Estimated by a model fitted to DFT

estimated r²SCAN+rVV10 predicts that a Sb (0001) coating on MoB (112) (remark: this method has passed no lab check, and failed one on pairs that react) has a work of separation of 1.2 J/m2.
estimated r²SCAN+rVV10 gives a HoRh (110) (Pm3̄m)/Nb₂Se (001) (C2/m) stack a work of separation of 2 J/m2.
estimated r²SCAN+rVV10 gives a Nb₃Si₂ (100) (P4/mbm)/FePd (001) (P4/mmm) stack a work of separation of 5.4 J/m2.
estimated r²SCAN+rVV10 gives a TiO (001) (C2/m)/NiTe₂ (0001) (P3̄m1) stack a work of separation of 1.6 J/m2.
estimated r²SCAN+rVV10 gives Fm-3m ZrC(100) on Pm-3m BaSnO3(100) (remark: this method failed a lab check: work of separation) a work of separation of 1.6 J/m2.
estimated r²SCAN+rVV10 gives P6/mmm LaZn5(0001) on Fddd Ag2SeO4(001) (remark: this method failed a lab check: work of separation) a work of separation of 1.9 J/m2.
estimated r²SCAN+rVV10 gives a HfH₂ (101) (I4/mmm)/Mg (0001) (P6₃/mmc) stack a work of separation of 1.6 J/m2.
estimated r²SCAN+rVV10 predicts that an Ag (111) (Fm3̄m)/ZrPtGe (100) (Pnma) stack has a work of separation of 2.6 J/m2.